Neural-network predictions for known or invented materials:

Sr7HfGa2Se7S18 [P-421m]
functional: ML-r2SCAN+rVV10 and r2SCAN
dimensionless Fröhlich coupling strength for electrons: 1.9

HoHg5F8 [Cmce]
functional: ML-r²SCAN
dimensionless Fröhlich coupling strength for electrons: 4

Si4Te4P4Os2Ru [P1]
functional: ML-r²SCAN
dimensionless Fröhlich coupling strength for electrons: 0.21

MoSi4P4 [Cc]
functional: ML-r²SCAN
dimensionless Fröhlich coupling strength for electrons: 0.10

orthorhombic SrLaAgTe3 [Pnma, orthorhombic]
functional: ML-r2SCAN+rVV10 and r2SCAN
dimensionless Fröhlich coupling strength for electrons: 1.5

orthorhombic Ba3Nd4Gd2Zn3O15 [Cccm, orthorhombic]
functional: ML-r²SCAN
dimensionless Fröhlich coupling strength for electrons: 3.0

tetragonal TlAl5S8 [P-4m2, tetragonal]
functional: ML-r²SCAN
dimensionless Fröhlich coupling strength for electrons: 3.1

Cs3NaMgCd3P12O36 [P-1]
functional: ML-r²SCAN
dimensionless Fröhlich coupling strength for electrons: 4